# Neural-network predictions for possibly hypothetical materials

[ML-r2SCAN shifted to the HSE06 gap] V2ZnP2O11 (P4/mbm): energy at which direct absorption first reaches 1 per micrometre = 3.0 eV